ML estimates for materials that may not exist (not simulated directly).

ML-r2SCAN + spin-orbit coupling predicts that KIF2 (P63/mmc) has a coefficient α of the linear-in-k spin splitting in the conduction band of 0.0000 eV Å.
ML-r2SCAN + spin-orbit coupling predicts that Br6 Ga1 Pb1 Y1 (P-31c) has a coefficient α of the linear-in-k spin splitting in the conduction band of 0.0000 eV Å.
ML-r2SCAN + spin-orbit coupling predicts that As2 Cs4 S5 (Cm) has a coefficient α of the linear-in-k spin splitting in the conduction band of 0.1175 eV Å.
ML-r2SCAN + spin-orbit coupling gives Rb2LiBP2 (C2/m) a coefficient α of the linear-in-k spin splitting in the conduction band of 0.0000 eV Å.
ML-r2SCAN + spin-orbit coupling predicts that Al1 Nb1 O50 Si10 Sr10 Ti8 (P-1) has a coefficient α of the linear-in-k spin splitting in the conduction band of 0.0000 eV Å.
ML-r2SCAN + spin-orbit coupling gives Br6 Li1 Tl1 Zr1 (P-31c) a coefficient α of the linear-in-k spin splitting in the conduction band of 0.0000 eV Å.
ML-r2SCAN + spin-orbit coupling predicts that Sr3Gd12Sc6Al6Zn3O41 (Cm) has a coefficient α of the linear-in-k spin splitting in the conduction band of 0.0702 eV Å.
ML-r2SCAN + spin-orbit coupling predicts that Ce1 In3 O8 Rb3 (P3221) has a coefficient α of the linear-in-k spin splitting in the conduction band of 0.0662 eV Å.
ML-r2SCAN + spin-orbit coupling predicts that F7 O4 Tb5 (Aem2) has a coefficient α of the linear-in-k spin splitting in the conduction band of 0.0801 eV Å.
ML-r2SCAN + spin-orbit coupling gives O20H20Br4I2N4 (P-1) a coefficient α of the linear-in-k spin splitting in the conduction band of 0.0000 eV Å.
ML-r2SCAN + spin-orbit coupling predicts that As4 Ca5 Sr1 (C2/m) has a coefficient α of the linear-in-k spin splitting in the conduction band of 0.0000 eV Å.
ML-r2SCAN + spin-orbit coupling gives O8 P2 Sr1 Th1 (P-1) a coefficient α of the linear-in-k spin splitting in the conduction band of 0.0000 eV Å.
ML-r2SCAN + spin-orbit coupling predicts that C15H10ClFO (P-1) has a coefficient α of the linear-in-k spin splitting in the conduction band of 0.0000 eV Å.
ML-r2SCAN + spin-orbit coupling gives Br2 Cl9 I1 Mn4 Zn2 (P1) a coefficient α of the linear-in-k spin splitting in the conduction band of 0.0818 eV Å.
ML-r2SCAN + spin-orbit coupling gives Ba1 Ca4 O5 (C2/m) a coefficient α of the linear-in-k spin splitting in the conduction band of 0.0000 eV Å.
ML-r2SCAN + spin-orbit coupling predicts that Fr3KRb2Zr3O9 (P-62m) has a coefficient α of the linear-in-k spin splitting in the conduction band of 0.0003 eV Å.
ML-r2SCAN + spin-orbit coupling gives O6 Ra1 V2 (P21/m) a coefficient α of the linear-in-k spin splitting in the conduction band of 0.0000 eV Å.
ML-r2SCAN + spin-orbit coupling gives In1 K1 O2 (C2/c) a coefficient α of the linear-in-k spin splitting in the conduction band of 0.0000 eV Å.
ML-r2SCAN + spin-orbit coupling gives C2H20CdN6O12W2 (P-1) a coefficient α of the linear-in-k spin splitting in the conduction band of 0.0000 eV Å.
ML-r2SCAN + spin-orbit coupling predicts that Br6 Mg2 Na1 Rb1 (R-3) has a coefficient α of the linear-in-k spin splitting in the conduction band of 0.0000 eV Å.
ML-r2SCAN + spin-orbit coupling predicts that Cu2 H6 N4 O10 (C2/c) has a coefficient α of the linear-in-k spin splitting in the conduction band of 0.0000 eV Å.
ML-r2SCAN + spin-orbit coupling gives Ba1 F8 Hg2 Ni1 (I4/mmm) a coefficient α of the linear-in-k spin splitting in the conduction band of 0.0000 eV Å.
ML-r2SCAN + spin-orbit coupling gives As1 Na2 S2 (Fmmm) a coefficient α of the linear-in-k spin splitting in the conduction band of 0.0000 eV Å.
ML-r2SCAN + spin-orbit coupling predicts that Cs1 Mg1 O4 P1 (C2) has a coefficient α of the linear-in-k spin splitting in the conduction band of 0.0574 eV Å.